Surrogate-model predictions

Calculations on tetragonal AgAlS2(101) on orthorhombic PdSe2(001) with ML-predicted r2SCAN+rVV10 yield a work of separation W_sep of 0.4 J/m2.
With ML-predicted r2SCAN+rVV10, we obtain for cubic LaRu2(111) on monoclinic NbTe2(20-1) a work of separation W_sep of 1.8 J/m2.
Calculations on trigonal Sb2Te(0001) on rhombohedral ZnTiO3(0001) with ML-predicted r2SCAN+rVV10 (remark: this method failed a lab check: work of separation) yield a work of separation W_sep of 0.4 J/m2.
Calculations on hexagonal Mo2GaC(0001) on orthorhombic BaH2(001) with ML-predicted r2SCAN+rVV10 (remark: this method failed a lab check: work of separation) yield a work of separation W_sep of 2 J/m2.
Calculations on I4/mcm Zr2Si(101) on C2/m CuAl(11-2) with ML-predicted r2SCAN+rVV10 yield a work of separation W_sep of 3.5 J/m2.
With ML-predicted r2SCAN+rVV10, we obtain for I4/mmm TiAl3(101) on Fm-3m K2S(111) (remark: this method failed a lab check: work of separation) a work of separation W_sep of 0.6 J/m2.
Calculations on Pbcn FeAl3Si2(100) on Cmcm ZrSi2(001) with ML-predicted r2SCAN+rVV10 yield a work of separation W_sep of 2.2 J/m2.
Calculations on cubic PbSe(100) on tetragonal Ca2ZnN2(001) with ML-predicted r2SCAN+rVV10 yield a work of separation W_sep of 0.6 J/m2.
With ML-predicted r2SCAN+rVV10, we obtain for Pm-3m LaPb3(110) on Aea2 Si2CN4(100) (remark: this method failed a lab check: work of separation) a work of separation W_sep of 1.4 J/m2.
With ML-predicted r2SCAN+rVV10, we obtain for the Ta(110)–In2O3(11−20) (corundum type) interface (remark: this method failed a lab check: a work of adhesion's change between two substrates) a work of separation W_sep of 3.8 J/m2.
Calculations on the Ni(001)–B-terminated aluminium diboride-type TaB2(0001) interface with ML-predicted r2SCAN+rVV10 (remark: this method has passed no lab check, and failed one on pairs that react) yield a work of separation W_sep of 4.7 J/m2.
Calculations on P63/mmc Zn(10-10) on Fm-3m HfO2(110) with ML-predicted r2SCAN+rVV10 (remark: this method failed a lab check: work of separation) yield a work of separation W_sep of 0.9 J/m2.
Calculations on cubic LaB6(111) on hexagonal Co(10-11) with ML-predicted r2SCAN+rVV10 yield a work of separation W_sep of 2.9 J/m2.
Calculations on cubic HfN(100) on zircon-type HfSiO4(101) with ML-predicted r2SCAN+rVV10 (remark: this method failed a lab check: work of separation) yield a work of separation W_sep of 1.8 J/m2.
With ML-predicted r2SCAN+rVV10, we obtain for orthorhombic Cs2P3(111) on cubic BaS(100) a work of separation W_sep of 0.3 J/m2.
Calculations on R-3m CaCN2(01-12) on P2/c GdTaO4(001) with ML-predicted r2SCAN+rVV10 yield a work of separation W_sep of 1.2 J/m2.
Calculations on trigonal Ta2C(10-10) on tetragonal Ba3In2O6(001) with ML-predicted r2SCAN+rVV10 (remark: this method failed a lab check: work of separation) yield a work of separation W_sep of 2.2 J/m2.
With ML-predicted r2SCAN+rVV10, we obtain for tetragonal InGaAs2(100) [zincblende (110)] on 1:2 ordered perovskite Ba3MgNb2O9(11-20) a work of separation W_sep of 1 J/m2.
With ML-predicted r2SCAN+rVV10, we obtain for Im-3m Ta(111) on R3m BaTiO3(11-20) (remark: this method failed a lab check: work of separation) a work of separation W_sep of 2.3 J/m2.
With ML-predicted r2SCAN+rVV10, we obtain for I-42d CuPN2(110) on Pnma YCuS2(100) a work of separation W_sep of 1.2 J/m2.
With ML-predicted r2SCAN+rVV10, we obtain for cubic V3Ge(100) on tetragonal Ti5Se4(110) a work of separation W_sep of 1.9 J/m2.
With ML-predicted r2SCAN+rVV10, we obtain for Fm-3m ErSb(100) on P4132 Nb3Al2C(100) a work of separation W_sep of 2.1 J/m2.
With ML-predicted r2SCAN+rVV10, we obtain for P4/mmm FePt(100) on P6422 TaSi2(10-10) a work of separation W_sep of 5.1 J/m2.
Calculations on β-W(110) on orthorhombic Sr2Ta2O7(010) with ML-predicted r2SCAN+rVV10 (remark: this method failed a lab check: work of separation) yield a work of separation W_sep of 1.8 J/m2.